# Properties predicted by machine learning for known or invented materials (not calculations)

When the InAs₀.₉₃₇₅Sb₀.₀₆₂₅–AlAs₀.₈₇₅Sb₀.₁₂₅ heterointerface on In₀.₅₅Ga₀.₄₅As(001) is calculated with ML-HSE06 + spin-orbit coupling (remark: this method failed a lab check), the E_c(second layer) - E_c(first layer) is 0.84 eV.

When Li₃As(0001) contacted by YPd₃(100) is calculated with ML-r2SCAN+rVV10 with HSE06 band edges (remark: this method failed a lab check), the φ_Bn is 0.17 eV.

We ran ML-r2SCAN+rVV10 with HSE06 band edges on CsBr(110) contacted by RuO₂(101), lattice match 2 (remark: this method failed a lab check) and found that its φ_Bn is 2.95 eV.

When the (110) surface of AgPbSbS3 (P21/c) is calculated with ML-r2SCAN+rVV10, the ionization energy is 5.15 eV.

We ran ML-r2SCAN+U on monoclinic Mn₂IF₃ (#7) (remark: without LO-TO splitting) and found that its highest Γ-point phonon frequency is 394 cm^-1.

When trigonal Hf₁₀Ge₇ (#162) is calculated with ML-r2SCAN meta-GGA, the ħω_p is 2.60 eV.

We ran ML-r2SCAN+U on the (100) surface of monoclinic KLi₂BiO₃ (#9) (from the bulk band edges) and found that its ionization energy is 4.21 eV.

When nitrogen at the tellurium position (N_Te) in monoclinic ScBi₃Te₆ (#11) (in the growth that favours it most) is calculated with ML-r2SCAN+rVV10 with HSE06 band edges (remark: further charges may be stable), the defect formation energy with E_F halfway between the VBM and CBM is 2.17 eV.

We ran ML-r2SCAN+U on orthorhombic C₇H₃N₃O₄ (#60) (at 300 K) and found that its phonon thermal conductivity of the isotopically pure crystal is 2.20 W/(m·K).

When C on As's site in Cu6As4S9 (P1) (in the growth that favours it most) is calculated with ML-r2SCAN with HSE06 band edges (remark: further charges may be stable), the defect formation energy with E_F halfway between the VBM and CBM is 2.02 eV.

We ran ML-r2SCAN meta-GGA on orthorhombic La₃Ni₃Ir (#63) and found that its formation energy is -0.39 eV/atom.

We ran ML-r2SCAN meta-GGA on tetragonal Ba₂MgPt₃Ga₄ (#115) and found that its modulus of elasticity in shear is 19.6 GPa.

When a neutral vacancy on the oxygen sublattice (V_O) in cubic Ge₃As₂O₉ (#217) (O-rich) is calculated with ML-r2SCAN meta-GGA, the formation energy E_f is 2.97 eV.

When a bilayer of SnTe₂ is calculated with ML-r2SCAN+rVV10 (remark: this method failed a lab check), the energy per unit area required to separate the layers is 0.323 J/m2.

We ran ML-r2SCAN meta-GGA on rhombohedral Sr₆ZnHf(BO₃)₆ (#148) and found that its formation energy is -3.02 eV/atom.

We ran ML-r2SCAN meta-GGA on a film of Cr₃Mn on amorphous Al₂O₃ (remark: a learned potential made the glass) and found that its unrelaxed W_sep is 2.49 J/m2.